bilayer TlC2S2O6F6 | ML-r2SCAN+rVV10 (remark: this method failed a lab check) | reversible work of separation per unit interface area 0.14 J m-2
ZrTiSe4 bilayer | ML-r2SCAN+rVV10 (remark: this method failed a lab check) | reversible work of separation per unit interface area 0.31 J m-2
bilayer PdO2 | ML-r2SCAN+rVV10 (remark: this method failed a lab check) | reversible work of separation per unit interface area 0.38 J m-2
VS3 bilayer | ML-r2SCAN+rVV10 (remark: this method failed a lab check) | reversible work of separation per unit interface area 0.34 J m-2